| crystal | space group | system | theory | remark | result |
|---|---|---|---|---|---|
| SrMg2Sb2 | P-3m1 | - | ML-r2SCAN | without LO-TO splitting | top zone-centre optical mode 242 cm^-1 |
| BeCaS2 | P2, monoclinic | Ca vacancy hopping, ion charge: 2, path: the easiest | ML-HSE06 on a learned potential's paths | - | activation barrier for hopping 0.80 eV |
| CoFeScSi2 | I-4m2, tetragonal | (112) surface plane | ML-r2SCAN | - | surface energy 1.99 J/m^2 |
| In5RbTe8 | C2/m, monoclinic | - | ML-r2SCAN | - | conduction-band effective mass 0.29 m_0 |